crystal; space group; functional; birefringence at 589 nm
Sb4H5N; Pnma; ML-r²SCAN+rVV10 shifted to the HSE06 gap; 1.22